Estimates, from a fitted model

# ML-estimated band-gap energy [eV]; ML-estimated Debye θ [K]; ML-estimated bulk modulus [GPa]
EuGd1.9Ce0.1S4 1.7 268 73
PdSeO 1.1 232 56
Cu0.97Fe0.03O 1.5 341 125
Cs2MgGe4Se9 2.0 163 19.5
PrNb2AgO7 3.2 376 122
SrZnH4O4 5.0 364 41.4
Co0.2Mn0.8Cr2O4 2.8 558 201
KVSe2O7 2.7 301 28.7
Li0.9Au0.1I 3.4 159 18.2
Sr6Si0.6Ge5.4O24H12 5.4 417 69
TiS1.4Se0.6 0.44 288 44.2
Cu0.04PrRb0.96S2 3.0 251 42.6
Ba3WO5Br2 4.1 206 41.9
Eu6Cr3Fe4SO21 1.6 428 157
K0.92Rb0.08Cl 8.3 221 17.9
Zn0.8Mg0.2Te 2.4 214 47.2
Ba2Se3Hg 2.0 176 38.9
RbCrC4O4 2.4 318 31.2
CaSnTeO6 4.0 433 105
Fe(NCO)2 3.4 354 42.3
Er2WSe6 (C2/c) 0.9 195 49.0
TaSe2ClO7 4.1 255 26.3
Rb2NaDyCl6 (Fm-3m) 6.7 197 20.3
MgTe0.9Se0.1 3.3 204 40.3